Rough figures, taken from calculations and perturbed at random.

The approximate r2SCAN+rVV10 with HSE06 band edges value of the CBO (MoSi2N4 relative to PtTe2) for the 2D heterostructure MoSi2N4/PtTe2 is about 0.16 eV.
For the grain boundary segregation energy for the lowest-energy site of Ta alloyed with Li (T = 650 K), approximate DFT (r2SCAN) yields -0.9 eV.
Going by approximate DFT (r2SCAN), the change in band lineup (AlAs minus GaAs) for the B-on-Al or B-on-Ga substitutional defect at the interface of AlAs on (001) GaAs (1.56×10¹⁴ atoms/cm²) should be 0.00 eV.
Based on approximate hybrid DFT (HSE06), the (+2/+1) CTL below the CBM for the complex formed by a Zn-on-Al substitution and a Zr-on-Al substitution in sapphire (Al2O3) is estimated at about 8.12 eV.
